Neural-network predictions (not first-principles results).

an ML model of a dielectric-dependent hybrid with spin–orbit coupling run on β-In₀.₅Al₁.₅O₃–β-ScLuO₃ heterointerface, pseudomorphic on β-Al₀.₅In₀.₂₅Ga₁.₂₅O₃(001) (remark: this method failed a lab check) finished: conduction band offset Ec(β-ScLuO₃) − Ec(β-Al₁.₅In₀.₅O₃) = 1.22 eV
ML-r²SCAN with HSE06's shift run on amorphous Si79Hf21 oxide (remark: a learned potential made the glass; this method failed a lab check) finished: estimated Tauc gap energy ET = 6.41 eV
ML-r²SCAN+rVV10 with HSE06 band edges run on film of TmN (100) on SrZnO₂ (100) (remark: 4f levels left out) finished: valence band offset Ev(TmN) − Ev(SrZnO₂) = 1.77 eV
ML-HSE06 with spin–orbit coupling run on In0.8125Al0.1875As0.625P0.375/Al0.5625Ga0.4375As0.6875P0.3125 on GaAs(001) (remark: this method failed a lab check) finished: conduction band offset Ec(Al₀.₅₆₂₅Ga₀.₄₃₇₅As₀.₆₈₇₅P₀.₃₁₂₅) − Ec(In₀.₈₁₂₅Al₀.₁₈₇₅As₀.₆₂₅P₀.₃₇₅) = 0.37 eV
ML-RPBE run on triclinic Co2 La2 Tm3 (space group P-1), (100) surface finished: N adsorption energy (RPBE) = -2.02 eV
an ML model of the study of a defect (r²SCAN, against HSE06's band edges) run on monoclinic Al7 Ga1 N8 (space group Cm), point defect W_Al (remark: further charges may be stable) finished: formation energy of the defect with the Fermi level at mid-gap, under growth conditions that favour it = 3.85 eV
ML-RPBE run on monoclinic Cu2 Er2 Tm1 Zn1 (space group Pm), (110) surface finished: H adsorption energy (RPBE) = -0.75 eV
ML-DFT-r2SCAN run on monoclinic K3 O8 P2 Rh1 (space group C2/m), (201) surface, from the bulk band edges finished: VBM depth below vacuum = 4.72 eV